Values estimated by a neural network for known or invented materials.

We ran ML-r2SCAN, quasi-harmonic to first order on TbY3O2F8 in R-3m and found that its r2SCAN-calculated average linear thermal expansivity at T = 300 K is 12.5 10⁻⁶/K.
When V3Rh8Ag in R3m is calculated with ML-r2SCAN, quasi-harmonic to first order, the r2SCAN-calculated average linear thermal expansivity at T = 300 K is 9.4 10⁻⁶/K.